Output of a DFT surrogate (not calculations):

We ran ML-r2SCAN+D3 on amorphous Si–S (32 at.% Si and 68 at.% S) (remark: a learned potential made the glass) and found that its ΔE_f is -0.6 eV per atom.

We ran ML-DFT (r2SCAN) on amorphous Y45Al31Sc16Si8 oxide (remark: a learned potential made the glass) and found that its ΔE_f is -3.5 eV per atom.

We ran ML-r2SCAN+D3 on amorphous As36Sb16Se48 (remark: a learned potential made the glass) and found that its ΔE_f is 0.0 eV per atom.

We ran ML-r2SCAN+D3 on amorphous As–Sb–Te (6 at.% As, 30 at.% Sb and 64 at.% Te) (remark: a learned potential made the glass) and found that its ΔE_f is 0.0 eV per atom.

When amorphous SiAlON (28.1 at.% Si, 8.9 at.% Al, 50.5 at.% O and 12.6 at.% N) is calculated with ML-DFT (r2SCAN) (remark: a learned potential made the glass), the ΔE_f is -2.5 eV per atom.

We ran ML-r2SCAN+D3 on amorphous Ge44Sb15S36Se5 (remark: a learned potential made the glass) and found that its ΔE_f is -0.1 eV per atom.

We ran ML-DFT (r2SCAN) on amorphous MgSiTiON (29.8 at.% Mg, 14.9 at.% Si, 1.9 at.% Ti, 33.7 at.% O and 19.8 at.% N) (remark: a learned potential made the glass) and found that its ΔE_f is -2.2 eV per atom.

When amorphous magnesium aluminum tantalum silicon oxide (Al/(Mg+Al+Ta+Si) = 0.24, Ta/(Mg+Al+Ta+Si) = 0.19, Si/(Mg+Al+Ta+Si) = 0.1) is calculated with ML-DFT (r2SCAN) (remark: a learned potential made the glass), the ΔE_f is -3.0 eV per atom.

We ran ML-DFT (r2SCAN) on amorphous ScSiTiON (21.4 at.% Sc, 12.2 at.% Si, 4.6 at.% Ti, 54.4 at.% O and 7.4 at.% N) (remark: a learned potential made the glass) and found that its ΔE_f is -3.1 eV per atom.

We ran ML-r2SCAN+D3 on amorphous As–S (22 at.% As and 78 at.% S) (remark: a learned potential made the glass) and found that its ΔE_f is 0.0 eV per atom.

When amorphous Ga–Sb–Se–S (7 at.% Ga, 11 at.% Sb, 70 at.% Se and 12 at.% S) is calculated with ML-r2SCAN+D3 (remark: a learned potential made the glass), the ΔE_f is -0.1 eV per atom.

When amorphous Ge–Se (41 at.% Ge and 59 at.% Se) is calculated with ML-r2SCAN+D3 (remark: a learned potential made the glass), the ΔE_f is -0.2 eV per atom.

When amorphous SiSrTiON (25.5 at.% Si, 11.5 at.% Sr, 2.8 at.% Ti, 44.6 at.% O and 15.7 at.% N) is calculated with ML-DFT (r2SCAN) (remark: a learned potential made the glass), the ΔE_f is -2.5 eV per atom.

We ran ML-DFT (r2SCAN) on amorphous SiSrSnON (16.4 at.% Si, 12.7 at.% Sr, 11.9 at.% Sn, 38.3 at.% O and 20.6 at.% N) (remark: a learned potential made the glass) and found that its ΔE_f is -2.1 eV per atom.

We ran ML-r2SCAN+D3 on amorphous Ga–As–Se (9 at.% Ga, 20 at.% As and 71 at.% Se) (remark: a learned potential made the glass) and found that its ΔE_f is -0.1 eV per atom.

When amorphous SiScAlON (26.5 at.% Si, 6.5 at.% Sc, 5.4 at.% Al, 43.1 at.% O and 18.5 at.% N) is calculated with ML-DFT (r2SCAN) (remark: a learned potential made the glass), the ΔE_f is -2.4 eV per atom.

When amorphous Ga–Si–As–Te (3 at.% Ga, 55 at.% Si, 37 at.% As and 5 at.% Te) is calculated with ML-r2SCAN+D3 (remark: a learned potential made the glass), the ΔE_f is -0.2 eV per atom.

When amorphous Ge–Si–As–Te (17 at.% Ge, 10 at.% Si, 13 at.% As and 60 at.% Te) is calculated with ML-r2SCAN+D3 (remark: a learned potential made the glass), the ΔE_f is 0.1 eV per atom.

When amorphous Mn47Al32Sc21 oxide is calculated with ML-DFT (r2SCAN) (remark: a learned potential made the glass), the ΔE_f is -2.5 eV per atom.

We ran ML-r2SCAN+D3 on amorphous Pd–Ge–Se (15 at.% Pd, 16 at.% Ge and 69 at.% Se) (remark: a learned potential made the glass) and found that its ΔE_f is -0.2 eV per atom.

We ran ML-DFT (r2SCAN) on amorphous SiMgON (29.5 at.% Si, 8.8 at.% Mg, 49.3 at.% O and 12.3 at.% N) (remark: a learned potential made the glass) and found that its ΔE_f is -2.5 eV per atom.

We ran ML-r2SCAN+D3 on amorphous Ge–Sb–Te (18 at.% Ge, 66 at.% Sb and 16 at.% Te) (remark: a learned potential made the glass) and found that its ΔE_f is 0.0 eV per atom.

We ran ML-DFT (r2SCAN) on amorphous tellurium magnesium oxide (Mg/(Te+Mg) = 0.35) (remark: a learned potential made the glass) and found that its ΔE_f is -1.8 eV per atom.

When amorphous In–Ge–Se–S (19 at.% In, 13 at.% Ge, 56 at.% Se and 12 at.% S) is calculated with ML-r2SCAN+D3 (remark: a learned potential made the glass), the ΔE_f is -0.4 eV per atom.